# Properties predicted by machine learning (not calculations)

We ran an ML model of a dielectric-dependent hybrid + spin-orbit coupling on the La0.5Bi0.5InO3/Ca0.5Pb0.5SnO3 interface, coherently strained to (001)-oriented SrTiO3 (remark: this method failed a lab check) and found that its Ev(La0.5Bi0.5InO3) - Ev(Ca0.5Pb0.5SnO3) is 0.11 eV.
We ran an ML model of a dielectric-dependent hybrid + spin-orbit coupling on β-Al1.25In0.5Ga0.25O3/β-Al1.25Ga0.75O3 on β-Al0.5Ga1.5O3(010) (remark: this method failed a lab check) and found that its Ev(β-Al1.25In0.5Ga0.25O3) - Ev(β-Al1.25Ga0.75O3) is -0.05 eV.
When the KTaO3/SrHfO3 interface, coherently strained to (001)-oriented KNbO3 is calculated with an ML model of a dielectric-dependent hybrid + spin-orbit coupling (remark: this method failed a lab check), the Ev(KTaO3) - Ev(SrHfO3) is 0.19 eV.
We ran an ML model of a dielectric-dependent hybrid + spin-orbit coupling on the LaScO3/Ba0.5Ca0.5HfO3 interface, coherently strained to (001)-oriented KNbO3 (remark: this method failed a lab check) and found that its Ev(LaScO3) - Ev(Ba0.5Ca0.5HfO3) is 0.53 eV.
We ran an ML model of a dielectric-dependent hybrid + spin-orbit coupling on the PbTiO3/YScO3 interface, coherently strained to (001)-oriented SrSnO3 (remark: this method failed a lab check) and found that its Ev(PbTiO3) - Ev(YScO3) is 1.07 eV.
When the SrSn0.75Ti0.25O3/NaTaO3 interface, coherently strained to (001)-oriented PbSn0.5Ti0.5O3 is calculated with an ML model of a dielectric-dependent hybrid + spin-orbit coupling (remark: this method failed a lab check), the Ev(SrSn0.75Ti0.25O3) - Ev(NaTaO3) is -0.25 eV.
When LaScO3/YLuO3 on PbHf0.75Ti0.25O3(001) is calculated with an ML model of a dielectric-dependent hybrid + spin-orbit coupling (remark: this method failed a lab check), the Ev(LaScO3) - Ev(YLuO3) is -0.36 eV.
When LaScO3/Ba0.5Pb0.5Zr0.75Ge0.25O3 on BaTiO3(001) is calculated with an ML model of a dielectric-dependent hybrid + spin-orbit coupling (remark: this method failed a lab check), the Ev(LaScO3) - Ev(Ba0.5Pb0.5Zr0.75Ge0.25O3) is -0.50 eV.
We ran an ML model of a dielectric-dependent hybrid + spin-orbit coupling on β-Al1.5In0.5O3/β-Al0.75In0.25GaO3 on β-Al1.5In0.5O3(001) (remark: this method failed a lab check) and found that its Ev(β-Al1.5In0.5O3) - Ev(β-Al0.75In0.25GaO3) is -0.25 eV.
We ran an ML model of a dielectric-dependent hybrid + spin-orbit coupling on the PbZr0.25Sn0.75O3/SrSnO3 interface, coherently strained to (001)-oriented BaSnO3 (remark: this method failed a lab check) and found that its Ev(PbZr0.25Sn0.75O3) - Ev(SrSnO3) is 1.07 eV.
When the Sr0.5Ca0.5SnO3/AgSbO3 interface, coherently strained to (001)-oriented LaAl0.25In0.75O3 is calculated with an ML model of a dielectric-dependent hybrid + spin-orbit coupling (remark: this method failed a lab check), the Ev(Sr0.5Ca0.5SnO3) - Ev(AgSbO3) is -1.25 eV.
We ran an ML model of a dielectric-dependent hybrid + spin-orbit coupling on the K0.5Na0.5NbO3/AgNbO3 interface, coherently strained to (001)-oriented KNbO3 (remark: this method failed a lab check) and found that its Ev(K0.5Na0.5NbO3) - Ev(AgNbO3) is -0.65 eV.